Machine-learning estimates, not calculations

ML-predicted r2SCAN+rVV10 predicts that HfS₃(001) (P2₁/m)/Ba₃SiO₅(001) (I4/mcm) has an ideal work of separation of 0.44 J m-2.